# Estimates from a network trained on simulations for real and hypothetical materials

ML-HSE06 run on Ta0.65Si0.35O1.163N0.775 glass (remark: a learned potential made the glass) finished: estimated Eg (with band tails) = 3.1 eV
ML-r2SCAN run on triclinic Hf5CuBa24O36 (space group P-1) finished: ΔEf = -3.0 eV per atom
ML-r2SCAN+rVV10 run on Pmc21 ScAlN2(100) [wurtzite (11-20)] on C2/m ZnV2O6(10-1) (remark: this method failed a lab check) finished: work of separation per unit area = 1.8 J/m^2
ML-r2SCAN+rVV10 run on 57TeO2-31.1GeO2-8.3ZrO2-3.6Al2O3 glass (mol%) (remark: a learned potential made the glass) finished: density ρ = 5.0 g/cm³